Surrogate-model predictions

{"compound": "Au(001)/TiSi2(001) (C54 type)", "method": "ML-r2SCAN+rVV10", "remark": "this method has passed no lab check, and failed one on pairs that react", "work of separation (WoS) [J m-2]": 2.72}
{"compound": "Fd-3m LaPt2(110) on Fm-3m LaBi(100)", "method": "ML-r2SCAN+rVV10", "work of interfacial separation [J m-2]": 1.69}
{"compound": "hexagonal Pd2Ge(11-21)/skutterudite CoSb3(110) interface", "method": "ML-r2SCAN+rVV10", "remark": "this method failed a lab check: work of separation", "work of interfacial separation [J m-2]": 2.07}
{"compound": "cubic LaSb(100)/trigonal GeO2(10-11) interface", "method": "ML-r2SCAN+rVV10", "remark": "this method failed a lab check: work of separation", "work of interfacial separation [J m-2]": 1.68}